Rough figures, taken from calculations and perturbed at random

formula; space group; case; method; remark; depth of the +4/+2 level below the CBM [eV]
monoclinic HfO2; P21/c; complex of C in place of one O atom and W substituting for Hf; approximate HSE06; "the host may rearrange around C_O–W_Hf(+4); C_O–W_Hf can rearrange into a lower defect"; 3.34